Al<sub>2</sub>AsSb (P-4m2, no. 115), T/K = 300
functional: ML-r2SCAN+rVV10
lattice thermal conductivity in 100 nm grains: 16.4 W/(m K)

Ac<sub>2</sub>As<sub>2</sub>O<sub>9</sub>Pt (Cmce, no. 64), T/K = 300
functional: ML-DFT-r2SCAN
lattice thermal conductivity in 100 nm grains: 2.19 W/(m K)

C<sub>4</sub>Mg (P2<sub>1</sub>/c, no. 14), T/K = 300
functional: ML-DFT-r2SCAN
lattice thermal conductivity in 100 nm grains: 11.8 W/(m K)

FeGa<sub>2</sub>S<sub>4</sub> (iron thiogallate) (I-42m, no. 121), T/K = 300
functional: ML-DFT-r2SCAN
lattice thermal conductivity in 100 nm grains: 7.7 W/(m K)

F<sub>6</sub>FeSn<sub>2</sub> (P2<sub>1</sub>/c, no. 14), T/K = 300
functional: ML-r2SCAN+U
lattice thermal conductivity in 100 nm grains: 0.90 W/(m K)

Cs<sub>3</sub>GaP<sub>2</sub> (Ibam, no. 72), T/K = 300
functional: ML-DFT-r2SCAN
lattice thermal conductivity in 100 nm grains: 0.69 W/(m K)

Ga4SiSb2S (I-42m), at 300 K
functional: ML-r2SCAN+rVV10
lattice thermal conductivity in 100 nm grains: 4.23 W/(m K)

MgTaNbO6 (P42nm), at 300 K
functional: ML-r2SCAN+U
lattice thermal conductivity in 100 nm grains: 3.59 W/(m K)

Cr<sub>3</sub>Mg<sub>2</sub>ScTe<sub>8</sub> (R-3m, no. 166), T/K = 300
functional: ML-DFT-r2SCAN
lattice thermal conductivity in 100 nm grains: 2.94 W/(m K)

MgCrSnO6 (P42nm), at 300 K
functional: ML-r2SCAN+U
lattice thermal conductivity in 100 nm grains: 5.2 W/(m K)

As<sub>4</sub>Ge<sub>2</sub>Sr (Fdd2, no. 43), T/K = 300
functional: ML-DFT-r2SCAN
lattice thermal conductivity in 100 nm grains: 0.95 W/(m K)

WTeSe (P-3m1), at 300 K
functional: ML-r2SCAN+rVV10
lattice thermal conductivity in 100 nm grains: 10.9 W/(m K)

GaInO<sub>4</sub>Sb<sub>2</sub>Se<sub>4</sub> (Pc, no. 7), T/K = 300
functional: ML-DFT-r2SCAN
lattice thermal conductivity in 100 nm grains: 0.98 W/(m K)

CdInP (I2<sub>1</sub>2<sub>1</sub>2<sub>1</sub>, no. 24), T/K = 300
functional: ML-DFT-r2SCAN
lattice thermal conductivity in 100 nm grains: 1.35 W/(m K)

Br<sub>10</sub>Cs<sub>4</sub>Mn<sub>3</sub> (Cmce, no. 64), T/K = 300
functional: ML-r2SCAN+U+rVV10
lattice thermal conductivity in 100 nm grains: 0.382 W/(m K)

CsTlO2 (R-3m), at 300 K
functional: ML-DFT-r2SCAN
lattice thermal conductivity in 100 nm grains: 2.60 W/(m K)

C2H7N4O5PZn (P21/c), at 300 K
functional: ML-DFT-r2SCAN
lattice thermal conductivity in 100 nm grains: 1.39 W/(m K)

GdB<sub>3</sub>O<sub>6</sub> (gadolinium metaborate) (C2/c, no. 15), T/K = 300
functional: ML-DFT-r2SCAN
lattice thermal conductivity in 100 nm grains: 3.43 W/(m K)

double perovskite Ba<sub>2</sub>O<sub>6</sub>OsY, T/K = 300
functional: ML-DFT-r2SCAN
lattice thermal conductivity in 100 nm grains: 4.8 W/(m K)

BiSbO4 (P31c), at 300 K
functional: ML-r2SCAN+U
lattice thermal conductivity in 100 nm grains: 3.25 W/(m K)

Ba<sub>2</sub>IO<sub>10</sub>Rb<sub>5</sub>Sn (C2/m, no. 12), T/K = 300
functional: ML-DFT-r2SCAN
lattice thermal conductivity in 100 nm grains: 0.95 W/(m K)

Al<sub>2</sub>Ba<sub>2</sub>CdO<sub>6</sub> (C2/m, no. 12), T/K = 300
functional: ML-DFT-r2SCAN
lattice thermal conductivity in 100 nm grains: 2.24 W/(m K)

LiAl(SO<sub>4</sub>)<sub>2</sub> (lithium aluminum sulfate) (C2/m, no. 12), T/K = 300
functional: ML-DFT-r2SCAN
lattice thermal conductivity in 100 nm grains: 2.87 W/(m K)

Cl<sub>9</sub>Cs<sub>3</sub>Tb<sub>2</sub> (C2/c, no. 15), T/K = 300
functional: ML-r2SCAN+rVV10
lattice thermal conductivity in 100 nm grains: 0.389 W/(m K)

zinc silicate phase II, T/K = 300
functional: ML-DFT-r2SCAN
lattice thermal conductivity in 100 nm grains: 5.8 W/(m K)

CMg<sub>2</sub>O<sub>4</sub> (P-1, no. 2), T/K = 300
functional: ML-DFT-r2SCAN
lattice thermal conductivity in 100 nm grains: 6.6 W/(m K)

MgTiSnSeO7 (P21), at 300 K
functional: ML-DFT-r2SCAN
lattice thermal conductivity in 100 nm grains: 2.34 W/(m K)

CuTaTeS (Cc), at 300 K
functional: ML-r2SCAN+rVV10
lattice thermal conductivity in 100 nm grains: 2.97 W/(m K)

MnScTiO5 (Pnma), at 300 K
functional: ML-r2SCAN+U
lattice thermal conductivity in 100 nm grains: 3.12 W/(m K)

Ca<sub>2</sub>LaNbO<sub>6</sub> (Cmmm, no. 65), T/K = 300
functional: ML-DFT-r2SCAN
lattice thermal conductivity in 100 nm grains: 2.23 W/(m K)

CN<sub>4</sub>Zr<sub>2</sub> (P-3m1, no. 164), T/K = 300
functional: ML-DFT-r2SCAN
lattice thermal conductivity in 100 nm grains: 3.89 W/(m K)

Pd3Sb4O6F6 (P2/c), at 300 K
functional: ML-r2SCAN+U
lattice thermal conductivity in 100 nm grains: 1.35 W/(m K)